Estimated by a model fitted to DFT

4H-silicon carbide, zinc-fluorine pair (Zn<sub>Si</sub>–F<sub>C</sub>) by ML-estimated DFT-HSE06 (remark: shallow levels aren't counted) → (+/−) defect level above the top of the valence band 1.96 eV
silicon (Si), iron-copper pair (Fe<sub>i</sub>–Cu<sub>i</sub>) by ML-predicted DFT-HSE06 → binding energy E<sub>b</sub> (positive if bound) for Cu<sub>i</sub> (q = +1) + Fe<sub>i</sub> (q = +1) ⇌ (Cu<sub>i</sub>-Fe<sub>i</sub>) (q = +2) -0.13 eV
monoclinic HfO2 (P21/c), interstitial Co next to interstitial O by estimated DFT-HSE06 (remark: shallow levels aren't counted) → (2−/3−) defect level above the top of the valence band 5.38 eV
theta-Al2O3 (C2/m), Y on Al's site next to interstitial H by ML-predicted DFT-HSE06 (remark: shallow levels aren't counted) → (+/−) defect level above the top of the valence band 4.26 eV
wurtzite GaN (P63mc), Li on Ga's site next to Zr on Ga's site by surrogate DFT-HSE06 → binding energy E<sub>b</sub> (positive if bound) for Li<sub>Ga</sub> (q = 0) + Zr<sub>Ga</sub> (q = +1) ⇌ (Li<sub>Ga</sub>-Zr<sub>Ga</sub>) (q = +1) 0.28 eV